Machine-learning estimates, not calculations

estimated HSE06 gives the nearest-neighbour configuration of one Sr atom in place of a host Hf atom and P at a site normally held by O in monoclinic HfO2 (remark: shallow levels aren't counted) a E(-1/-3) − E_VBM of 3.24 eV.
ML-HSE06 gives C at an interstitial site in the first coordination shell of one Ru atom in place of a host Si atom in 4H-SiC [P63mc] (remark: shallow levels aren't counted) a transition level above valence band (+1/0) of 1.25 eV.
surrogate HSE06 predicts that Cl at a site normally held by O as a nearest neighbour of a single Sn atom replacing Zr in monoclinic ZrO2 [P21/c] has a binding energy evaluated at the host's own trapped hole's level of 0.14 eV.
ML-predicted HSE06 gives substitutional Y on the Al sublattice beside Ga substituting for Al in theta-Al2O3 [C2/m] a reaction energy gain for Ga_Al(0) + Y_Al(0) → Ga_Al–Y_Al(0) of 0.01 eV.
estimated HSE06 hybrid DFT predicts that vanadium in an interstitial position neighboring Ni in an interstitial position in Si (remark: shallow levels aren't counted) has a transition level above valence band (+2/+1) of 0.29 eV.
ML-predicted HSE06 gives Fe atom at an interstitial site [+3] in GaN (wurtzite) a migration barrier of 1.74 eV.